formula & space group & functional & E$_{f}$ [eV per atom] \\
\hline
rhombohedral GaZn$_{3}$Zr$_{2}$ & R$\bar{3}$m & ML-r2SCAN & -0.4 \\